Estimated by a model fitted to DFT

{"compound": "low quartz (silicon dioxide)", "system": "Hf-Nb pair (Hf_Si–Nb_Si)", "method": "estimated hybrid DFT (HSE06)", "association energy for (Hf_Si–Nb_Si) (q = -1) formed from Hf_Si (q = 0) + Nb_Si (q = -1) (energy cost of separating the pair) [eV]": 0.64}
{"compound": "4H-carborundum", "space_group": "P6_3mc, no. 186", "system": "Cl-Li pair (Cl_C–Li_i)", "method": "surrogate hybrid DFT (HSE06)", "association energy for (Cl_C–Li_i) (q = +2) formed from Cl_C (q = +1) + Li_i (q = +1) (energy cost of separating the pair) [eV]": 0.86}
{"compound": "sapphire (aluminium oxide)", "system": "Li-Cl pair (Li_Al–Cl_i)", "method": "ML-predicted hybrid DFT (HSE06)", "remark": "shallow levels aren't counted", "(2−/−) thermodynamic transition level above the valence band edge [eV]": 4.35}
{"compound": "diamond cubic Si", "space_group": "Fd-3m", "system": "interstitial O next to interstitial vanadium (V, which isn't a vacancy)", "method": "surrogate hybrid DFT (HSE06)", "remark": "shallow levels aren't counted", "(+/2+) thermodynamic transition level above the valence band edge [eV]": 0.22}
{"compound": "HfO2", "space_group": "Pca21", "system": "C migration by the vacancy mechanism, polar orthorhombic, on Hf's site, paired with a vacancy of Hf, charge -4", "method": "estimated DFT (r2SCAN)", "migration barrier [eV]": 2.99}
{"compound": "h-boron nitride", "space_group": "P6_3/mmc, no. 194", "system": "Ba-Cl pair (Ba_B–Cl_N)", "method": "estimated hybrid DFT (HSE06)", "association energy for EF = Ev + Eg/2 (energy cost of separating the pair) [eV]": 3.79}